Estimates, from a fitted model

Quick answer: the niobium telluride Nb5Te3 (P6_122, No. 178) has a room-temperature ML-estimated out-of-plane lattice constant of 5.7 Å.